Estimates for ideal, clean interfaces

Fm-3m Ac(110) on P-4m2 AlGaAs2(112) [zincblende (110)] was studied in ML-estimated r2SCAN+rVV10 (remark: this method failed a lab check: work of separation), where its interfacial work of separation equals 1.9 J/m². BiTi8O7 (010)/Ru5Si3 (110) was studied in ML-estimated r2SCAN+rVV10, where its interfacial work of separation equals 2.96 J/m². Ag (110)/BaPd (010) was studied in ML-estimated r2SCAN+rVV10, where its interfacial work of separation equals 1.26 J/m². FeAl6 (100)/Tl (10-11) was studied in ML-estimated r2SCAN+rVV10, where its interfacial work of separation equals 1.11 J/m².